Output of a DFT surrogate for materials that may not exist

[ML-r2SCAN] crystalline HfMoN₂/amorphous SiO₂ gate stack (remark: a learned potential made the glass): unrelaxed W_sep = 1.4 J/m²
[ML-r2SCAN] crystalline Mo₃NbN₄/amorphous ZrO₂ gate stack (remark: a learned potential made the glass): unrelaxed W_sep = 2.3 J/m²
[ML-r2SCAN] Lu₃Ta/amorphous ZrO₂ gate stack (remark: a learned potential made the glass): unrelaxed W_sep = 4.7 J/m²
[ML-r2SCAN] crystalline BePd/amorphous Al₂O₃ gate stack (remark: a learned potential made the glass): unrelaxed W_sep = 2.0 J/m²